compound, space group, case, functional, remark, result
triclinic TaTe2Cl6, "P-1, #2", -, ML-HSE06, -, predicted band gap 1.37 eV
Cr2Cu2InO4Te2, I4/mmm, -, ML-r²SCAN+rVV10, -, plasma frequency 2.94 eV
Si0.49Sc0.34Y0.17O1.31N0.29 glass, -, -, ML-r2SCAN, a learned potential made the glass, formation energy -2.96 eV/atom
I4/m Ti5Te4(100) on I4/mmm SrO2(001), -, -, ML-r²SCAN+rVV10 with HSE06 band edges, this method failed a lab check, electron barrier 2.78 eV
YSc2P3O12, P-1, -, "ML-r²SCAN+rVV10, averaged at 300 K", -, mean hole mass 6.9 mₑ
Na4CrIr3S8, R-3m, temperature: 300, ML-r2SCAN, -, mean lattice thermal conductivity with one isotope of each element at 300 K by the Boltzmann equation in r2SCAN 6.6 W/(m K)
hexagonal Hf, "P63/mmc, #194", single platinum impurity atom, ML-r2SCAN, -, heat of solution from its element -0.97 eV
(010)-oriented orthorhombic Ta3Co4Be8 surface, "Pma2, #28", -, ML-r2SCAN, -, work function 4.48 eV
monoclinic Li10ZnGeSi4Te4Se12, "C2, #5", -, ML-HSE06, -, predicted band gap 2.59 eV
La2FeAsP2O9, P21, -, ML-HSE06, -, electronic permittivity 3.49
CoSi on AlGaSb2(110), -, -, ML-r2SCAN, -, interface energy 1.46 J/m²
monolayer arsenene on NiSi2(111), -, -, ML-r²SCAN+rVV10 with HSE06 band edges, this method failed a lab check, electron barrier 0.75 eV